Machine-learning estimates, not calculations

1. alpha-quartz SiO2, substitutional Se on the O site paired with one N atom in place of a host O atom at nearest-neighbour distance: surrogate HSE06 (remark: shallow levels aren't counted) transition level for 0/-1 relative to the VBM 3.92 eV
2. silicon, nearest-neighbour configuration of a single Sn atom replacing Si and the Au_Si substitutional defect: ML-predicted HSE06 (remark: shallow levels aren't counted) transition level above valence band (0/-1) 0.67 eV
3. zircon, ZrSiO4, Mg on Zr's site next to P on Si's site: ML-HSE06 (remark: shallow levels aren't counted) +2/+1 thermodynamic level (from VBM) 0.14 eV
4. SiGe, ordered as zinc blende (the real alloy is random), carbon at a silicon site paired with a chromium interstitial: surrogate HSE06 (remark: shallow levels aren't counted) transition level above valence band (+1/0) 0.69 eV
5. α-Al2O3, Li on Al's site next to N on O's site: surrogate HSE06 (remark: shallow levels aren't counted) transition level for -2/-3 relative to the VBM 4.47 eV
6. monoclinic HfO2 in P21/c, single Lu atom replacing Hf adjacent to B occupying one Hf site: estimated HSE06 (remark: shallow levels aren't counted) transition level for +1/0 relative to the VBM 0.56 eV
7. zinc-blende GaAs, Ag in place of one Ga atom paired with an extra, interstitial C atom: ML-estimated HSE06 (remark: shallow levels aren't counted) location of ε(-1/-2) above the valence band edge 0.93 eV
8. monoclinic ZrO2 in P21/c, Re at a site normally held by Zr immediately neighbouring one Zn atom in place of a host Zr atom: surrogate HSE06 (remark: shallow levels aren't counted) -2/-3 thermodynamic level (from VBM) 5.08 eV
9. 4H-SiC in P63mc, nearest-neighbour configuration of Sb on the Si sublattice and one O atom in place of a host Si atom: surrogate HSE06 (remark: shallow levels aren't counted) thermodynamic +2/+1 level above the valence band 0.44 eV
10. fluorite CaF2, Y_Ca-Zr_Ca pair: ML-predicted HSE06 (remark: shallow levels aren't counted) thermodynamic +2/+1 level above the valence band 7.22 eV
11. bixbyite In2O3, zinc at an indium site paired with a Co_i interstitial: ML-HSE06 (remark: shallow levels aren't counted) (+2/+1) level measured from the valence band maximum 1.15 eV
12. cubic BN, Sn on B's site next to interstitial Cu: estimated HSE06 (remark: shallow levels aren't counted) ε(+2/0) − E_V 3.48 eV
13. zinc-blende ZnS, Al occupying one Zn site as a nearest neighbour of the Ti-on-Zn substitution: estimated HSE06 (remark: shallow levels aren't counted) ε(+2/+1) above the valence band maximum 1.65 eV
14. diamond (C), Te atom occupying a C site next to a C vacancy: ML-predicted HSE06 (remark: shallow levels aren't counted) ε(0/-1) − E_V 3.17 eV
15. β-Si3N4, nearest-neighbor pair of zirconium on the silicon site and oxygen in place of one nitrogen atom: estimated HSE06 (remark: shallow levels aren't counted) energy of the -1/-3 transition above the valence band top 4.64 eV
16. wurtzite ZnO in P63mc, Ba_Zn substitution next to Cu in place of one Zn atom: ML-estimated HSE06 (remark: shallow levels aren't counted) ε(+1/0) referenced to the valence band edge 0.27 eV
17. HfZrO4 in Pc, complex of substitutional Lu on the Hf sublattice and Si at an O site, an ordered alloy: surrogate HSE06 (remark: shallow levels aren't counted) thermodynamic +3/+1 level above the valence band 2.95 eV
18. zinc-blende AlAs, nearest-neighbour configuration of a single H interstitial and the Sb-on-Al substitution: estimated HSE06 (remark: shallow levels aren't counted) 0/-1 ionization level above the VBM 1.8 eV
19. zinc-blende GaP, In on Ga's site next to interstitial N: ML-estimated HSE06 (remark: shallow levels aren't counted) transition level above valence band (+1/0) 0.44 eV
20. zinc-blende ZnSe in F-43m, single Zn vacancy paired with the Ta-on-Zn substitution at nearest-neighbour distance: ML-predicted HSE06 (remark: shallow levels aren't counted) transition level above valence band (0/-1) 0.37 eV
21. wurtzite AlN in P63mc, C at an Al site next to a missing N atom: ML-HSE06 (remark: shallow levels aren't counted) transition level above valence band (-3/-4) 5.56 eV
22. rutile GeO2, complex of magnesium on the germanium site and molybdenum substituting for germanium: surrogate HSE06 (remark: shallow levels aren't counted) position of the +2/+1 level above the VBM 0.06 eV
23. 2H-MoS2 in P63/mmc, chlorine in place of one sulfur atom next to a Ge_Mo substitution: ML-predicted HSE06 (remark: shallow levels aren't counted) (0/-1) level measured from the valence band maximum 0.25 eV